Estimates from a network trained on simulations for possibly hypothetical materials (not simulated directly):

With an ML model of a dielectric-dependent hybrid + SOC, we obtain for β-Al0.5Ga1.5O3/β-Al0.25In0.25Ga1.5O3 on β-Al1.5In0.25Ga0.25O3(010) (remark: this method failed a lab check) a VBM of β-Al0.5Ga1.5O3 relative to β-Al0.25In0.25Ga1.5O3 of 0.02 eV. Calculations on the potassium niobate/bismuth scandate heterojunction on a (001) SrSnO3 substrate with an ML model of a dielectric-dependent hybrid + SOC (remark: this method failed a lab check) yield a VBM of KNbO3 relative to BiScO3 of -0.47 eV. With an ML model of a dielectric-dependent hybrid + SOC, we obtain for the BiAl0.75Sc0.25O3/lanthanum aluminate heterojunction on a (001) PbZr0.5Sn0.5O3 substrate (remark: this method failed a lab check) a VBM of BiAl0.75Sc0.25O3 relative to LaAlO3 of 0.57 eV. With an ML model of a dielectric-dependent hybrid + SOC, we obtain for β-Al1.5In0.5O3/β-Al0.5In0.5GaO3 on β-Ga2O3(−201) (remark: this method failed a lab check) a VBM of β-Al1.5In0.5O3 relative to β-Al0.5In0.5GaO3 of -0.47 eV. With an ML model of a dielectric-dependent hybrid + SOC, we obtain for the SrZr0.75Sn0.25O3/Ba0.5Ca0.5Zr0.25Hf0.75O3 heterojunction on a (001) Ba0.5Sr0.5HfO3 substrate (remark: this method failed a lab check) a VBM of SrZr0.75Sn0.25O3 relative to Ba0.5Ca0.5Zr0.25Hf0.75O3 of -0.04 eV. Calculations on Sr0.5Ca0.5Zr0.75Ti0.25O3/Ba0.5Sr0.5TiO3 on LaSc0.5Lu0.5O3(001) with an ML model of a dielectric-dependent hybrid + SOC (remark: this method failed a lab check) yield a VBM of Sr0.5Ca0.5Zr0.75Ti0.25O3 relative to Ba0.5Sr0.5TiO3 of -0.70 eV. Calculations on the barium titanate/K0.5Na0.5NbO3 heterojunction on a (001) KTaO3 substrate with an ML model of a dielectric-dependent hybrid + SOC (remark: this method failed a lab check) yield a VBM of BaTiO3 relative to K0.5Na0.5NbO3 of 0.14 eV. Calculations on the NaTa0.5Sb0.5O3/KTa0.75Nb0.25O3 heterojunction on a (001) PrScO3 substrate with an ML model of a dielectric-dependent hybrid + SOC (remark: this method failed a lab check) yield a VBM of NaTa0.5Sb0.5O3 relative to KTa0.75Nb0.25O3 of -0.35 eV. Calculations on LaGaO3/KTa0.25Nb0.75O3 on Y0.5Bi0.5Sc0.75Lu0.25O3(001) with an ML model of a dielectric-dependent hybrid + SOC (remark: this method failed a lab check) yield a VBM of LaGaO3 relative to KTa0.25Nb0.75O3 of -0.10 eV. With an ML model of a dielectric-dependent hybrid + SOC, we obtain for KNbO3/Ba0.5Sr0.5Hf0.25Ti0.75O3 on YLuO3(001) (remark: this method failed a lab check) a VBM of KNbO3 relative to Ba0.5Sr0.5Hf0.25Ti0.75O3 of 0.07 eV. With an ML model of a dielectric-dependent hybrid + SOC, we obtain for the β-Al1.25Ga0.75O3/β-Al1.25In0.5Ga0.25O3 heterojunction on a (010) β-In0.75Ga1.25O3 substrate (remark: this method failed a lab check) a VBM of β-Al1.25Ga0.75O3 relative to β-Al1.25In0.5Ga0.25O3 of 0.12 eV. With an ML model of a dielectric-dependent hybrid + SOC, we obtain for the lanthanum lutetium oxide/Ba0.5Pb0.5HfO3 heterojunction on a (001) SrZr0.5Hf0.5O3 substrate (remark: this method failed a lab check) a VBM of LaLuO3 relative to Ba0.5Pb0.5HfO3 of 0.00 eV. With an ML model of a dielectric-dependent hybrid + SOC, we obtain for the β-Al0.5In0.25Ga1.25O3/β-Al0.5In0.5GaO3 heterojunction on a (001) β-Al0.75In0.25GaO3 substrate (remark: this method failed a lab check) a VBM of β-Al0.5In0.25Ga1.25O3 relative to β-Al0.5In0.5GaO3 of -0.16 eV. Calculations on the KTa0.5Nb0.5O3/Ba0.5Pb0.5TiO3 heterojunction on a (001) NaTaO3 substrate with an ML model of a dielectric-dependent hybrid + SOC (remark: this method failed a lab check) yield a VBM of KTa0.5Nb0.5O3 relative to Ba0.5Pb0.5TiO3 of -1.24 eV. Calculations on the β-Al0.25Ga1.75O3/β-Ga2O3 heterojunction on a (010) β-Al0.25In0.25Ga1.5O3 substrate with an ML model of a dielectric-dependent hybrid + SOC (remark: this method failed a lab check) yield a VBM of β-Al0.25Ga1.75O3 relative to β-Ga2O3 of 0.03 eV. With an ML model of a dielectric-dependent hybrid + SOC, we obtain for the Ca0.5Pb0.5HfO3/Y0.5Bi0.5Sc0.75Lu0.25O3 heterojunction on a (001) Sr0.5Pb0.5Hf0.25Ti0.75O3 substrate (remark: this method failed a lab check) a VBM of Ca0.5Pb0.5HfO3 relative to Y0.5Bi0.5Sc0.75Lu0.25O3 of 0.05 eV. With an ML model of a dielectric-dependent hybrid + SOC, we obtain for the NaTa0.75Nb0.25O3/Ca0.5Pb0.5SnO3 heterojunction on a (001) CaHfO3 substrate (remark: this method failed a lab check) a VBM of NaTa0.75Nb0.25O3 relative to Ca0.5Pb0.5SnO3 of -0.74 eV. Calculations on AgSbO3/PbTi0.5Ge0.5O3 on K0.5Ag0.5TaO3(001) with an ML model of a dielectric-dependent hybrid + SOC (remark: this method failed a lab check) yield a VBM of AgSbO3 relative to PbTi0.5Ge0.5O3 of -0.41 eV. Calculations on the β-In0.25Ga1.75O3/β-Al1.5In0.5O3 heterojunction on a (001) β-Al1.5In0.5O3 substrate with an ML model of a dielectric-dependent hybrid + SOC (remark: this method failed a lab check) yield a VBM of β-In0.25Ga1.75O3 relative to β-Al1.5In0.5O3 of 0.28 eV. Calculations on the BiGaO3/PbHf0.5Ge0.5O3 heterojunction on a (001) PbHfO3 substrate with an ML model of a dielectric-dependent hybrid + SOC (remark: this method failed a lab check) yield a VBM of BiGaO3 relative to PbHf0.5Ge0.5O3 of 0.05 eV. With an ML model of a dielectric-dependent hybrid + SOC, we obtain for the Ca0.5Pb0.5SnO3/lead titanate heterojunction on a (001) Ba0.5Pb0.5TiO3 substrate (remark: this method failed a lab check) a VBM of Ca0.5Pb0.5SnO3 relative to PbTiO3 of -0.39 eV. With an ML model of a dielectric-dependent hybrid + SOC, we obtain for the Ba0.5Ca0.5SnO3/BaSn0.25Ge0.75O3 heterojunction on a (001) KNbO3 substrate (remark: this method failed a lab check) a VBM of Ba0.5Ca0.5SnO3 relative to BaSn0.25Ge0.75O3 of -0.76 eV. Calculations on the β-Al0.25In0.5Ga1.25O3/β-AlIn0.5Ga0.5O3 heterojunction on a (010) β-In2O3 substrate with an ML model of a dielectric-dependent hybrid + SOC (remark: this method failed a lab check) yield a VBM of β-Al0.25In0.5Ga1.25O3 relative to β-AlIn0.5Ga0.5O3 of 0.19 eV. Calculations on the LaAl0.25In0.75O3/lanthanum scandate heterojunction on a (001) KNbO3 substrate with an ML model of a dielectric-dependent hybrid + SOC (remark: this method failed a lab check) yield a VBM of LaAl0.25In0.75O3 relative to LaScO3 of 0.20 eV. With an ML model of a dielectric-dependent hybrid + SOC, we obtain for La0.5Bi0.5Sc0.5In0.5O3/NaTa0.5Sb0.5O3 on KTa0.25Sb0.75O3(001) (remark: this method failed a lab check) a VBM of La0.5Bi0.5Sc0.5In0.5O3 relative to NaTa0.5Sb0.5O3 of 1.32 eV. With an ML model of a dielectric-dependent hybrid + SOC, we obtain for the β-Al1.5In0.5O3/β-Ga2O3 heterojunction on a (010) β-Al0.75In0.25GaO3 substrate (remark: this method failed a lab check) a VBM of β-Al1.5In0.5O3 relative to β-Ga2O3 of -0.24 eV. Calculations on the β-Ga2O3/β-Al1.25In0.5Ga0.25O3 heterojunction on a (001) β-Al0.75In0.5Ga0.75O3 substrate with an ML model of a dielectric-dependent hybrid + SOC (remark: this method failed a lab check) yield a VBM of β-Ga2O3 relative to β-Al1.25In0.5Ga0.25O3 of 0.21 eV. Calculations on the La0.5Y0.5LuO3/strontium stannate heterojunction on a (001) SrSnO3 substrate with an ML model of a dielectric-dependent hybrid + SOC (remark: this method failed a lab check) yield a VBM of La0.5Y0.5LuO3 relative to SrSnO3 of 1.15 eV. With an ML model of a dielectric-dependent hybrid + SOC, we obtain for the lanthanum gallate/silver tantalate heterojunction on a (001) BaGeO3 substrate (remark: this method failed a lab check) a VBM of LaGaO3 relative to AgTaO3 of -0.63 eV. Calculations on the LaAl0.25Y0.75O3/CaZr0.75Ti0.25O3 heterojunction on a (001) AgNbO3 substrate with an ML model of a dielectric-dependent hybrid + SOC (remark: this method failed a lab check) yield a VBM of LaAl0.25Y0.75O3 relative to CaZr0.75Ti0.25O3 of 0.40 eV. With an ML model of a dielectric-dependent hybrid + SOC, we obtain for the potassium metaantimonate/Ba0.5Sr0.5TiO3 heterojunction on a (001) GdScO3 substrate (remark: this method failed a lab check) a VBM of KSbO3 relative to Ba0.5Sr0.5TiO3 of -0.71 eV. Calculations on the Ba0.5Sr0.5Zr0.25Ti0.75O3/silver tantalate heterojunction on a (001) KTaO3 substrate with an ML model of a dielectric-dependent hybrid + SOC (remark: this method failed a lab check) yield a VBM of Ba0.5Sr0.5Zr0.25Ti0.75O3 relative to AgTaO3 of -0.45 eV.